Approximate values from a learned model (not simulated directly).

formula & theory & remark & result \\
\hline
SrZrₓSn₁₋ₓO₃ (x = 0.75)/SrₓPb₁₋ₓHfO₃ (x = 0.5) heterojunction grown on KTaO₃(001) & an ML model of a dielectric-dependent hybrid + spin-orbit coupling & this method failed a lab check & valence band offset of SrZr₀.₇₅Sn₀.₂₅O₃ with respect to Sr₀.₅Pb₀.₅HfO₃ -1.3 eV \\
AgNbO₃/LaGaO₃ heterojunction grown on LSAT(001) & an ML model of a dielectric-dependent hybrid + spin-orbit coupling & this method failed a lab check & valence band offset of AgNbO₃ with respect to LaGaO₃ 1.2 eV \\
BaSnO₃/KNbO₃ heterojunction grown on YInO₃(001) & an ML model of a dielectric-dependent hybrid + spin-orbit coupling & this method failed a lab check & valence band offset of BaSnO₃ with respect to KNbO₃ -0.6 eV \\
SrSnₓTi₁₋ₓO₃ (x = 0.5)/Ca₀.₅Pb₀.₅Hf₀.₂₅Ge₀.₇₅O₃ heterojunction grown on SrTiO₃(001) & an ML model of a dielectric-dependent hybrid + spin-orbit coupling & this method failed a lab check & valence band offset of SrSn₀.₅Ti₀.₅O₃ with respect to Ca₀.₅Pb₀.₅Hf₀.₂₅Ge₀.₇₅O₃ -1.4 eV \\
LaScO₃/SrHfₓSn₁₋ₓO₃ (x = 0.75) heterojunction grown on La₀.₅Bi₀.₅LuO₃(001) & an ML model of a dielectric-dependent hybrid + spin-orbit coupling & this method failed a lab check & valence band offset of LaScO₃ with respect to SrHf₀.₇₅Sn₀.₂₅O₃ 0.6 eV \\
NaTaO₃/NaTaₓNb₁₋ₓO₃ (x = 0.25) heterojunction grown on Ba₀.₅Sr₀.₅TiO₃(001) & an ML model of a dielectric-dependent hybrid + spin-orbit coupling & this method failed a lab check & valence band offset of NaTaO₃ with respect to NaTa₀.₂₅Nb₀.₇₅O₃ -0.2 eV \\
β-AlInₓGa₁₋ₓO₃ (x = 0.25)/β-AlInₓGa₁₋ₓO₃ (x = 0.5) heterojunction grown on β-Ga₂O₃(010) & an ML model of a dielectric-dependent hybrid + spin-orbit coupling & this method failed a lab check & valence band offset of β-AlIn₀.₂₅Ga₀.₇₅O₃ with respect to β-AlIn₀.₅Ga₀.₅O₃ 0.0 eV \\
β-In0.25Ga1.75O3/β-Al0.75Ga1.25O3 on β-In0.25Ga1.75O3(010) & an ML model of a dielectric-dependent hybrid + spin-orbit coupling & this method failed a lab check & valence band offset of β-In₀.₂₅Ga₁.₇₅O₃ with respect to β-Al₀.₇₅Ga₁.₂₅O₃ -0.1 eV \\
β-(InₓGa₁₋ₓ)₂O₃ (x = 0.125)/β-(AlₓGa₁₋ₓ)₂O₃ (x = 0.75) heterojunction grown on β-Al₀.₇₅Ga₁.₂₅O₃(001) & an ML model of a dielectric-dependent hybrid + spin-orbit coupling & this method failed a lab check & valence band offset of β-In₀.₂₅Ga₁.₇₅O₃ with respect to β-Al₁.₅Ga₀.₅O₃ 0.4 eV \\
BaₓCa₁₋ₓHfO₃ (x = 0.5)/LaScO₃ heterojunction grown on SrHfO₃(001) & an ML model of a dielectric-dependent hybrid + spin-orbit coupling & this method failed a lab check & valence band offset of Ba₀.₅Ca₀.₅HfO₃ with respect to LaScO₃ -0.5 eV \\
SrSnO3/PbHf0.75Sn0.25O3 on NdGaO3(001) & an ML model of a dielectric-dependent hybrid + spin-orbit coupling & this method failed a lab check & valence band offset of SrSnO₃ with respect to PbHf₀.₇₅Sn₀.₂₅O₃ -1.5 eV \\
junction between BaSnO3 and BiY0.75Al0.25O3 (substrate: K0.5Na0.5Ta0.5Nb0.5O3(001)) & an ML model of a dielectric-dependent hybrid + spin-orbit coupling & this method failed a lab check & valence band offset of BaSnO₃ with respect to BiAl₀.₂₅Y₀.₇₅O₃ -1.8 eV \\